Machine-learning estimates, not calculations

ML-r2SCAN+rVV10 gives Zn(0001) covered by Sr3SnO(100) a W_sep of 1.3 J m-2.
ML-r2SCAN+rVV10 predicts that FeAl6(001) covered by Ni2Si(001) has a W_sep of 3.6 J m-2.
ML-r2SCAN+rVV10 predicts that BaO(100) covered by TbAs(100) (remark: this method failed a lab check: work of separation) has a W_sep of 0.6 J m-2.
ML-r2SCAN+rVV10 predicts that Pb(111) on N-ended Ti3AlN(001) (antiperovskite structure) (remark: this method has passed no lab check, and failed one on pairs that react) has a W_sep of 1.4 J m-2.
ML-r2SCAN+rVV10 gives CsGeI3(11-20) covered by Cu2HgSiTe4(110) a W_sep of 0.3 J m-2.
ML-r2SCAN+rVV10 gives cubic LaAlO3(110) covered by InGaSb2(100) [zincblende (110)] a W_sep of 0.8 J m-2.
ML-r2SCAN+rVV10 predicts that ZnSe(100) covered by Ir4Si5(001) (remark: this method failed a lab check: work of separation) has a W_sep of 1.4 J m-2.
ML-r2SCAN+rVV10 predicts that Fm-3m TaC(100) on P4/nmm CaHBr(001) (remark: this method failed a lab check: work of separation) has a W_sep of 0.4 J m-2.